Estimates for ideal, clean interfaces

{"formula": "Pm-3m NdHg(111) on P63mc AlN(0001)B", "xc": "ML-predicted r2SCAN+rVV10", "remark": "this method failed a lab check: work of separation", "work per unit area to separate the interface into two free surfaces [J m⁻²]": 2.64}